Properties predicted by machine learning for real and hypothetical materials (not calculations).

- Co₃B₂ (space group P4/mmm, #123): ML-r2SCAN average linear thermal expansion coefficient at 300 K 8.9 ppm/K
- rhenium (Re) (space group P6₃/mmc, #194), ruthenium dissolved at low concentration: ML-r2SCAN solution energy E_sol (elemental solute reference) -0.37 eV
- monolayer MoTe2 on Ti(10-10): ML-r²SCAN+rVV10 unrelaxed work of separation W_sep 1.99 J/m²
- (110)-oriented PdGeSe surface (space group Pca2₁, #29): ML-r²SCAN+rVV10 valence band maximum below the vacuum level 5.26 eV
- ErPt2 on InAlP2(110): ML-r2SCAN areal energy density of the interface 0.35 J/m²
- K3Nb3SbHO9 (space group P21): ML-r²SCANh static ε_r 21.6
- Tb₅Se₆ (space group C2/m, #12): ML-r2SCAN room-temperature resistivity 32.7 micro-ohm cm
- Fe(110) on In2O3(01−12) (corundum structure): ML-r²SCAN+rVV10 with HSE06 band edges n-type barrier height -0.47 eV
- VSi/HfO₂ interface: ML-r2SCAN (remark: a learned potential made the glass; this method failed a lab check) metal gate effective work function 4.02 eV
- Rb₂AgTaSe₄ (space group Fddd, #70), Oᵢ: an ML model of the study of a defect (r²SCAN+rVV10, against HSE06's band edges) (remark: further charges may be stable) defect formation enthalpy at mid-gap E_F under the growth conditions most favourable to the defect 1.69 eV
- PbSi₃/HfO₂ interface: ML-r2SCAN (remark: a learned potential made the glass) unrelaxed work of separation 1.01 J/m²
- NaCaRh4Ge4 (space group P4/mmm): ML-r2SCAN shear modulus of elasticity 53 GPa
- titanium(II) selenide (TiSe) (space group Pnnm, #58): ML-r2SCAN intraband plasma energy at the r2SCAN level 1.46 eV
- Si-terminated A15-structured Mo₃Si(110)/Ta(110) interface: ML-r²SCAN+rVV10 (remark: this method failed a lab check) W_sep 4.60 J/m²
- tantalum lead oxide glass (Ta₀.₇₆Pb₀.₂₄O₂.₁₄): ML-r²SCAN with HSE06's shift (remark: a learned potential made the glass; this method failed a lab check) estimated optical band gap E_g from the Tauc plot 4.32 eV
- Al₀.₃₁₂₅Ga₀.₆₈₇₅As₀.₇₅Sb₀.₂₅/InAlAs (In fraction 0.4375) heterojunction, (001) orientation, at the in-plane lattice constant of InP: ML-HSE06 with spin–orbit coupling (remark: this method failed a lab check) valence-band edge of the first layer above that of the second layer 0.47 eV
- Ag₁₃Se₂NO₂₃ (space group P4/mmm, #123): ML-r2SCAN bulk elastic modulus 100 GPa
- Ti3Ir on 3C-SiC(001): ML-r²SCAN with HSE06 band edges (remark: this method failed a lab check) n-type barrier height 0.22 eV
- Sn₂In₂Al₂SeTe₇ (space group P1, #1): ML-r²SCAN+rVV10 shear modulus of elasticity 12.8 GPa
- amorphous Ni45La29Bi19Ti7 oxide: ML-r²SCAN+rVV10 (remark: a learned potential made the glass) material density 6.67 g/cc
- BiFe3O6 (space group R-3): ML-HSE06 estimated E_gap 2.85 eV
- Mo2Ti3P6TeO24 (space group P2/c): ML-r²SCAN+U shear modulus of elasticity 49 GPa
- Ca₂BiSbO₆ (space group C2/m, #12), V(O): ML-DD-RSH-CAM (remark: further charges may be stable) acceptor level (0/1−) above E_v 3.46 eV
- CsCl-type PrCd(110) on top of LaAlS₃(10-14) (R-3c): ML-r²SCAN+rVV10 with HSE06 band edges (remark: this method failed a lab check; 4f levels left out) n-type barrier height 0.09 eV
- interface between ScPd₃ and Ga₂AsSb(001): ML-r2SCAN areal energy density of the interface 0.34 J/m²
- hafnium sodium oxide glass (Hf₀.₅₅Na₀.₄₅O₁.₃₂₅): ML-r²SCAN with HSE06's shift (remark: a learned potential made the glass; this method failed a lab check) estimated optical band gap E_g from the Tauc plot 5.32 eV
- Pt₂Ta₄N₃ (space group P6₃/mmc, #194): ML-r2SCAN bulk elastic modulus 305 GPa
- CsKCaC₂O₆ (space group P-62m, #189): ML-HSE06 estimated E_gap 5.69 eV
- (010)-oriented Rb₃Ta₃NbCdHg₃ surface (space group Cmcm, #63): ML-RPBE OH adsorption energy (RPBE) -0.57 eV
- Hf-terminated orthorhombic perovskite-structured SrHfO₃(010)/TiN(001) interface: ML-r²SCAN+rVV10 (remark: this method failed a lab check) W_sep 2.20 J/m²
- LaNi3Fe6Zn2 (space group R3m): ML-r2SCAN estimated E_gap 0.00 eV
- interface between Pd₃Sn and Ge(111): ML-r²SCAN with HSE06 band edges (remark: this method failed a lab check) n-type barrier height 0.65 eV